Approximate values from a learned model for materials that may not exist (not calculations).

When SnBaS<sub>3</sub> (space group P6<sub>3</sub>/mmc, hexagonal) is calculated with ML-r2SCAN, the estimated energy band gap is 0.44 eV.

We ran ML-PBEsol on Cr<sub>5</sub>Mn<sub>5</sub>Ge<sub>6</sub> (space group P6<sub>3</sub>/mcm, hexagonal) and found that its electron-phonon resistivity at 300 K is 144 μΩ-cm.

We ran ML-HSE06 on a N atom occupying a Se lattice site (N<sub>Se</sub>) in olivine-type Mg<sub>2</sub>GeSe<sub>4</sub> (remark: further charges may be stable) and found that its transition level ε(0/-) measured from the VBM is 0.40 eV.

We ran ML-r2SCAN on HfY<sub>2</sub>N<sub>3</sub> (space group P-3m1, trigonal) and found that its E<sub>form</sub> is -1.99 eV per atom.

When a (103)-oriented ordered Ga<sub>0.2</sub>Al<sub>0.8</sub>Sb surface (space group I-4, tetragonal) is calculated with ML-r2SCAN, the ionization energy is 5.00 eV.

When the (10-1) surface of InPt3 (space group Cm) is calculated with ML-r2SCAN, the surface energy σ is 1.48 J m-2.

When a C atom occupying a P lattice site (C<sub>P</sub>) in PbHgP<sub>14</sub> (space group Pnma, orthorhombic) is calculated with ML-r2SCAN with HSE06 band edges (remark: further charges may be stable), the transition level ε(0/-) measured from the VBM is 0.62 eV.

When a (012)-oriented NaK<sub>24</sub>Cs<sub>2</sub>Br<sub>3</sub> surface (space group P1, triclinic) is calculated with ML-r2SCAN+rVV10, the workfunction is 2.24 eV.

When Tl dissolved in Ag at 400 K is calculated with ML-r2SCAN, the GB segregation free energy is -0.28 eV.

We ran ML-r2SCAN+rVV10 with HSE06 band edges on the 1L GaSe/TiC (100) interface (remark: this method failed a lab check) and found that its Schottky barrier Φ<sub>n</sub> is 1.04 eV.

When a β-AlGaO<sub>3</sub>/β-Ga<sub>2</sub>O<sub>3</sub> heterostructure, strained to β-Al<sub>0.5</sub>Ga<sub>1.5</sub>O<sub>3</sub> (010) is calculated with an ML model of a dielectric-dependent hybrid + spin-orbit coupling (remark: this method failed a lab check), the valence-band offset (β-AlGaO<sub>3</sub> minus β-Ga<sub>2</sub>O<sub>3</sub>) is 0.00 eV.

When CuNaCs<sub>2</sub>Sb<sub>4</sub> (space group Fddd, orthorhombic) is calculated with ML-HSE06, the estimated energy band gap is 0.70 eV.